Estimates, from a fitted model

compound | ML-estimated θ_D [kelvin]
Zr₂Ni₀.₅₄B₀.₄₆: 310
Te₆CoSb₂: 170
P63/mmc Sr2MgSb2: 230
Li₂WO₃: 510
Na2TaAu: 200
CaNbS3: 330
Al₇Mo₂: 560
K₃ZrHO₄: 310
Y₄GeTe₃: 250
PrMnGe3: 280
MnHgMo: 290
CeSi4P12: 430
Mn₀.₆₆Zn₃.₃₄: 330
ZrFeSb: 330
CaFe₁.₅Co₀.₅As₂: 260
tetragonal Ti₅ZnGe₂ (I4/mcm): 440
ZrP₀.₇S₁.₃: 370
As₀.₀₆W₀.₉₄B₄.₂: 790
hexagonal ZrReGe (P6̄2m): 360
K(FeAs₃)₄: 380
NiCo₀.₂₅Ge: 370
TbGaCu: 310
ZnTe2: 210
HfTiNbVC: 330